Surrogate-model predictions

Formula; Symmetry; Case; Functional; Result
3C-SiC; F-43m; La_C-N_C pair; ML-predicted HSE06; binding energy with the Fermi level at mid-gap 0.5 eV
monoclinic HfO2; P21/c; nearest-neighbor pair of a K_i interstitial and substitutional Ti on the Hf sublattice; estimated HSE06; fixed-charge binding energy for Ti_Hf(+1) + K_i(+1) → Ti_Hf–K_i(+2) 0.36 eV
c-Si; -; nearest-neighbor pair of interstitial oxygen and a nickel atom at an interstitial site; ML-predicted HSE06; charge-neutral pair binding energy 0.36 eV
monoclinic ZrO2; -; nearest-neighbor pair of Sr at a Zr site and P replacing a Zr atom; ML-predicted HSE06; binding energy (positive if they attract) (P_Zr(+1) + Sr_Zr(0) → P_Zr–Sr_Zr(+1)) 1.35 eV
BN; F-43m; Zr_B-Na_i pair; ML-predicted HSE06; binding energy (positive if they attract) (between neutral defects) 2.42 eV
zinc-blende GaAs; -; silicon at a gallium site paired with titanium at a gallium site; ML-estimated HSE06; equilibrium binding energy at mid-gap 0 eV
molybdenite (MoS2); P63/mmc; N_S-F_i pair; estimated HSE06; binding energy of the -1 complex 0.29 eV
α-quartz SiO2; -; Na at an interstitial site and the As_Si substitutional defect side by side; ML-HSE06; binding energy for E_F pinned at mid-gap 0.65 eV
wurtzite GaN; P63mc; fluorine interstitial beside tantalum at a gallium site; ML-HSE06; binding energy (positive if they attract) (Fermi level at the valence band's top) -0.14 eV
beta-Ga2O3; C2/m; Zr on Ga's site next to interstitial Cu; ML-estimated HSE06; neutral-state association energy 0.92 eV
alpha-quartz GeO2; -; Y at a site normally held by Ge and the Ti-on-Ge substitution side by side; ML-HSE06; neutral-state association energy 0.46 eV
diamond-cubic Ge; Fd-3m; interstitial O next to interstitial vanadium (V, which isn't a vacancy); estimated HSE06 hybrid DFT; binding energy of the complex for EF at the CBM (energy released on pairing) 0.59 eV